Estimated by a model fitted to DFT

ML-HSE06 predicts that a complex of substitutional Ag on the Al site and a vacancy on the Al sublattice at nearest-neighbour separation in α-Al2O3 has an energy gain upon Ag_Al(0) + v_Al(+2) → Ag_Al–v_Al(+2) of 0.84 eV.